Machine-learning estimates, not calculations

P6/mmm TaB2(10-11) on Pnnm CuSe2(101) by ML-predicted r2SCAN+rVV10 => separation work 1.65 J/m2
BaO2(001)/NaScO2(0001) stack by ML-predicted r2SCAN+rVV10 => separation work 0.56 J/m2
Sb2Se3(101)/tetragonal BaTiO3(110) stack by ML-predicted r2SCAN+rVV10 => separation work 0.54 J/m2
P-6m2 ZrTe(10-10) on P-31m BaSb2O6(10-12) by ML-predicted r2SCAN+rVV10 (remark: this method failed a lab check: work of separation) => separation work 0.68 J/m2
Fm-3m Co2FeAl(100) on P42/mnm TaO2(110) by ML-predicted r2SCAN+rVV10 => separation work 2.21 J/m2
interface between CuZn(110) and ZnO(11−20) (wurtzite type) by ML-predicted r2SCAN+rVV10 (remark: this method failed a lab check: a work of adhesion's change between two substrates) => ideal work of separation (W_sep) 1.26 J/m2
TaC(100)/TbHg(110) stack by ML-predicted r2SCAN+rVV10 => separation work 2.16 J/m2
interface between Al(001) and HfO2(001) (tetragonal zirconia structure) by ML-predicted r2SCAN+rVV10 (remark: this method failed a lab check: a work of adhesion's change between two substrates) => ideal work of separation (W_sep) 1.13 J/m2
YAg(111)/Ru(10-11) stack by ML-predicted r2SCAN+rVV10 => separation work 3.34 J/m2
SrMg2Sb2(10-11)/BaSiN2(010) stack by ML-predicted r2SCAN+rVV10 => separation work 0.63 J/m2
TaNi2(112)/SnF3(100) stack by ML-predicted r2SCAN+rVV10 (remark: this method failed a lab check: work of separation) => separation work 2.81 J/m2
NbP(001)/Ca2Ge(100) stack by ML-predicted r2SCAN+rVV10 (remark: this method failed a lab check: work of separation) => separation work 1.88 J/m2
RhTe(10-10)/Ba5Ta4O15(0001) stack by ML-predicted r2SCAN+rVV10 (remark: this method failed a lab check: work of separation) => separation work 0.32 J/m2
P6422 TaSi2(0001) on Im-3m V(100) by ML-predicted r2SCAN+rVV10 => separation work 4.62 J/m2
CuAl2(211)/BaMoO3(111) stack by ML-predicted r2SCAN+rVV10 => separation work 2.41 J/m2
TiN(100)/Ir3Ge7(110) stack by ML-predicted r2SCAN+rVV10 => separation work 1.44 J/m2
Mo2C(101)/NiSb(0001) stack by ML-predicted r2SCAN+rVV10 => separation work 4.1 J/m2
hexagonal BN(0001)/RbIO3(11-20) stack by ML-predicted r2SCAN+rVV10 => separation work 0.29 J/m2
interface between Hf(0001) and VSi2(11−21) (C40 type) by ML-predicted r2SCAN+rVV10 (remark: this method has passed no lab check, and failed one on pairs that react) => ideal work of separation (W_sep) 4.15 J/m2
Sn(110)/BaAg5(10-10) stack by ML-predicted r2SCAN+rVV10 => separation work 1.49 J/m2
ScB2(10-11)/CeO2(110) stack by ML-predicted r2SCAN+rVV10 (remark: this method failed a lab check: work of separation) => separation work 1.99 J/m2
SnTe(110)/La2Zr2O7(110) stack by ML-predicted r2SCAN+rVV10 => separation work 0.47 J/m2
CrB4(001)/NaI(100) stack by ML-predicted r2SCAN+rVV10 (remark: this method failed a lab check: work of separation) => separation work 0.57 J/m2
Fm-3m TiN(100) on Pm-3m HoHg(100) by ML-predicted r2SCAN+rVV10 => separation work 2.11 J/m2
interface between Zn(0001) and Na2O(111) (antifluorite type) by ML-predicted r2SCAN+rVV10 (remark: this method failed a lab check: a work of adhesion's change between two substrates) => ideal work of separation (W_sep) 0.64 J/m2
PrCd(110)/BaTe3(100) stack by ML-predicted r2SCAN+rVV10 (remark: this method failed a lab check: work of separation) => separation work 1.82 J/m2
Cmcm ScGe(001) on Im-3m Li(100) by ML-predicted r2SCAN+rVV10 => separation work 1.45 J/m2
CuScO2(11-20)/Si(110) stack by ML-predicted r2SCAN+rVV10 => separation work 1.92 J/m2
NbO(110)/Ru(10-10) stack by ML-predicted r2SCAN+rVV10 => separation work 3.11 J/m2
I4/mcm Co2B(211) on Im-3m V(110) by ML-predicted r2SCAN+rVV10 => separation work 5.8 J/m2
NbSi2(10-11)/LaH2(111) stack by ML-predicted r2SCAN+rVV10 => separation work 2.16 J/m2
TbHg(110)/TiB(001) stack by ML-predicted r2SCAN+rVV10 => separation work 2.98 J/m2